## Ba4GaBr3 in P2/c
ML-r2SCAN+rVV10 results
energy of formation: -1.57 eV per atom

## Tl2LuLa5Te10 in C2/m, temperature: 300
ML-r²SCAN results
mean lattice thermal conductivity with one isotope of each element at 300 K by the Boltzmann equation in r2SCAN: 0.48 W/(m K)

## Os(0001) on SrMoO4(112) (scheelite structure)
ML-r2SCAN+rVV10 with HSE06 band edges results
electron barrier: 1.23 eV

## InAs1−xSbx (x = 0.125)/InxAl1−xAs (x = 0.75) heterostructure on a (001) In0.875Al0.125As substrate
ML-HSE06+SOC results
remark: this method failed a lab check
electron barrier from the first layer into the second: 0.32 eV